Estimates for ideal, clean interfaces

MgGeO3(11-1)/FeSi2(110) interface by surrogate r2SCAN+rVV10 → work of separation per unit area 1.48 J/m2
P6/mmm YbSi2(11-20) on P-6m2 LiPd(0001) by surrogate r2SCAN+rVV10 → work of separation per unit area 3.03 J/m2
Ccce AuSn4(010) on P63/mmc PtSn(10-11) by surrogate r2SCAN+rVV10 → work of separation per unit area 2.05 J/m2
Al3Sc(111)/HfN(110) interface by surrogate r2SCAN+rVV10 (remark: this method has passed no lab check, and failed one on pairs that react) → interface separation energy 3.11 J/m2
cubic HfO2(110)/CsPbF3(110) interface by surrogate r2SCAN+rVV10 → work of separation per unit area 1.07 J/m2
K2Te(111)/orthorhombic perovskite BaTiO3(010) interface by surrogate r2SCAN+rVV10 → work of separation per unit area 0.25 J/m2
Cmcm HfSi2(010) on Fm-3m NaCl(100) by surrogate r2SCAN+rVV10 (remark: this method failed a lab check: work of separation) → work of separation per unit area 0.2 J/m2
LaMg(110)/Ni3Sn4(100) interface by surrogate r2SCAN+rVV10 → work of separation per unit area 2.8 J/m2
TlI(001)/CuGaSe2(110) interface by surrogate r2SCAN+rVV10 → work of separation per unit area 0.42 J/m2
Fm-3m InTe(110) on Pnma YAlO3(100) by surrogate r2SCAN+rVV10 (remark: this method failed a lab check: work of separation) → work of separation per unit area 0.66 J/m2
R-3m HgIn(10-14) on Fm-3m Au(100) by surrogate r2SCAN+rVV10 → work of separation per unit area 1.98 J/m2
Fm-3m PtIn2(111) on Pbca ZnSb(001) by surrogate r2SCAN+rVV10 (remark: this method failed a lab check: work of separation) → work of separation per unit area 1.01 J/m2
Pm-3n Cr3Si(110) on Fm-3m TaN(100) by surrogate r2SCAN+rVV10 → work of separation per unit area 4.33 J/m2
AuZn(110)/LaSe(100) interface by surrogate r2SCAN+rVV10 → work of separation per unit area 1.59 J/m2
Nb2Se9(001)/CrN(100) interface by surrogate r2SCAN+rVV10 → work of separation per unit area 0.71 J/m2
I4/mmm NbGa3(101) on Immm K2PtS2(011) by surrogate r2SCAN+rVV10 (remark: this method failed a lab check: work of separation) → work of separation per unit area 0.69 J/m2
FePt(100)/Ag2BaSnS4(001) interface by surrogate r2SCAN+rVV10 (remark: this method failed a lab check: work of separation) → work of separation per unit area 2.05 J/m2
Fm-3m CaO(100) on P21/c Ba3P14(010) by surrogate r2SCAN+rVV10 → work of separation per unit area 0.36 J/m2
Li(100)/Ir(100) interface by surrogate r2SCAN+rVV10 → work of separation per unit area 3.84 J/m2
Ag(001)/SrVO3(110) interface by surrogate r2SCAN+rVV10 (remark: this method has passed no lab check, and failed one on pairs that react) → interface separation energy 0.79 J/m2
Pt2B(0001)/ZrSi2(010) interface by surrogate r2SCAN+rVV10 → work of separation per unit area 4.13 J/m2
TiN(100)/MgAl2C2(10-11) interface by surrogate r2SCAN+rVV10 (remark: this method failed a lab check: work of separation) → work of separation per unit area 1.02 J/m2
LaRu2(111)/PrMg2(111) interface by surrogate r2SCAN+rVV10 → work of separation per unit area 2.47 J/m2
LuIr2(110)/NdRhO3(100) interface by surrogate r2SCAN+rVV10 (remark: this method failed a lab check: work of separation) → work of separation per unit area 3.96 J/m2
Cu3Au(100)/In(110) interface by surrogate r2SCAN+rVV10 → work of separation per unit area 2.25 J/m2
P4/mmm TiAlN2(110) [rock salt (100)] on Fm-3m Cu(111) by surrogate r2SCAN+rVV10 → work of separation per unit area 1.89 J/m2
Al(111)/MgF2(101) interface by surrogate r2SCAN+rVV10 (remark: this method failed a lab check: a work of adhesion's change between two substrates) → interface separation energy 0.33 J/m2
Im-3m Ir3Ge7(110) on I4/mcm Nb5Si3(110) by surrogate r2SCAN+rVV10 → work of separation per unit area 3.72 J/m2
LaB6(111)/Ti3Ge(101) interface by surrogate r2SCAN+rVV10 → work of separation per unit area 2.87 J/m2
Hf2Si(211)/Yb(100) interface by surrogate r2SCAN+rVV10 → work of separation per unit area 2.1 J/m2
I4/mmm Pt2Si(112) on Fm-3m Ba2MgWO6(110) by surrogate r2SCAN+rVV10 (remark: this method failed a lab check: work of separation) → work of separation per unit area 1.34 J/m2
Y5Si3(10-10)/ZnSb(010) interface by surrogate r2SCAN+rVV10 (remark: this method failed a lab check: work of separation) → work of separation per unit area 2.31 J/m2